Crystal & Symmetry & Method & Heat of formation [eV/atom] \\
\hline
CsRbS4 & I-42d & ML-r2SCAN+rVV10 & -0.83 \\
Se$_{16}$H$_{24}$Al$_{3}$Br$_{22}$O$_{10}$ & No. 2 & ML-r2SCAN+rVV10 & -0.64 \\
BaMgTe$_{2}$ & No. 166 & ML-r2SCAN meta-GGA & -1.47 \\
La$_{2}$CuZn$_{5}$ & No. 63 & ML-r2SCAN meta-GGA & -0.31 \\
TlCuThSe$_{3}$ & No. 63 & ML-r2SCAN+rVV10 & -1.24 \\
Sc$_{2}$Hf$_{2}$Nd & No. 166 & ML-r2SCAN meta-GGA & 0.11 \\
BaPdAg$_{2}$Ga$_{4}$ & No. 166 & ML-r2SCAN meta-GGA & -0.32 \\
Mn$_{3}$GeO$_{8}$ & No. 71 & ML-r2SCAN+U & -1.86 \\
Sr2LuSbO6 & R-3 & ML-r2SCAN meta-GGA & -2.96 \\
Zr$_{2}$Co$_{2}$Sb$_{3}$Al$_{7}$ & No. 28 & ML-r2SCAN meta-GGA & -0.44 \\
Cd$_{2}$FeSbS$_{2}$ & No. 44 & ML-HSE06 hybrid DFT & -0.41 \\
K$_{3}$Al$_{2}$(PO$_{4}$)$_{3}$ & No. 33 & ML-r2SCAN meta-GGA & -2.74 \\
Sc$_{4}$BeCuS$_{4}$ & No. 167 & ML-DFT (PBEsol) & -1.44 \\
Mg$_{3}$Co$_{2}$GaO$_{9}$ & No. 164 & ML-r2SCAN+U & -1.81 \\
SrTh3Cu2Se9 & Pnnm & ML-r2SCAN+rVV10 & -1.62 \\
Nb8MoC9 & P-31m & ML-r2SCAN meta-GGA & -0.56 \\
Y2ErAg3Se6 & I-4, No. 82 & ML-r2SCAN meta-GGA & -1.38 \\
Sc2WO5(O2) & P212121 & ML-r2SCAN+rVV10 & -2.89 \\
K$_{2}$CoTe$_{3}$O$_{12}$ & No. 166 & ML-r2SCAN meta-GGA & -1.27 \\
Mg$_{8}$AlCu$_{7}$Sn$_{14}$ & No. 58 & ML-r2SCAN+rVV10 & -0.07 \\
Nb$_{6}$OsAl & No. 200 & ML-r2SCAN meta-GGA & -0.28 \\
Ti$_{2}$MnBr$_{2}$ & No. 166 & ML-r2SCAN+rVV10 & -0.79 \\
BaLaCuSeS2 & Cmcm & ML-r2SCAN meta-GGA & -1.92 \\
Y$_{3}$NbO$_{5}$ & No. 156 & ML-r2SCAN meta-GGA & -3.31 \\